## MoNi₃/InAlP₂(001) contact
ML-r²SCAN results
interface energy: 0.29 J/m2

## ScSn₂/CdTe(110) contact
ML-r²SCAN results
interface energy: -0.02 J/m2

## PdCoO₂/InGaAs₂(001) contact
ML-r²SCAN results
interface energy: -1.67 J/m2

## MoSi₂/GaP(110) contact
ML-r²SCAN results
interface energy: 1.83 J/m2

## Ti₂Cu₃/AlGaN₂(0001̄) contact
ML-r²SCAN results
interface energy: -0.37 J/m2

## YPd₃/GaP(001) contact
ML-r²SCAN results
interface energy: 0.27 J/m2

## AuSn on AlP(110)
ML-r²SCAN results
interface energy: 0.87 J/m2

## SrVO₃/Si(001) contact, with segregated Sn
ML-r²SCAN results
interface energy: -1.09 J/m2

## ErSi/O-terminated diamond(110) contact
ML-r²SCAN results
interface energy: -3.43 J/m2

## VPt on 4H-SiC(000-1)
ML-r²SCAN results
interface energy: 1.29 J/m2

## VIr/AlAs(110) contact
ML-r²SCAN results
interface energy: 1.15 J/m2

## Ti₃Rh₅/H-terminated diamond(001) contact
ML-r²SCAN results
interface energy: 2.40 J/m2

## WGe2 on CdZnTe2(001)
ML-r²SCAN results
interface energy: 1.37 J/m2

## Rh2Ge on ZnTe(001)
ML-r²SCAN results
interface energy: 1.03 J/m2

## VGe₂/Ga₂AsSb(001) contact
ML-r²SCAN results
interface energy: 1.07 J/m2

## NbAl3 on SiGe(001)
ML-r²SCAN results
interface energy: 1.28 J/m2